# Neural-network predictions for materials that may not exist (not simulated directly)

When CaPb3 on diamond(001) is calculated with ML-DFT-r2SCAN, the interfacial energy per unit area (γ_int) is 4.29 J/m².
We ran ML-DFT-r2SCAN on HfRu on InP(001) and found that its interfacial energy per unit area (γ_int) is 0.61 J/m².
When NbRh on H-terminated diamond(111) is calculated with ML-DFT-r2SCAN, the interfacial energy per unit area (γ_int) is 1.11 J/m².
When ErSb on AlSb(110) is calculated with ML-DFT-r2SCAN, the interfacial energy per unit area (γ_int) is 0.67 J/m².
When V2AlC deposited on ZnTe(001) is calculated with ML-DFT-r2SCAN, the interfacial energy per unit area (γ_int) is 0.89 J/m².
When TiGe2 on InGaAs2(110) is calculated with ML-DFT-r2SCAN, the interfacial energy per unit area (γ_int) is 0.95 J/m².
When ZrNi deposited on O-terminated diamond(111) is calculated with ML-DFT-r2SCAN, the interfacial energy per unit area (γ_int) is -6.15 J/m².
We ran ML-DFT-r2SCAN on Hf2Si deposited on AlGaN2(000-1) and found that its interfacial energy per unit area (γ_int) is -0.79 J/m².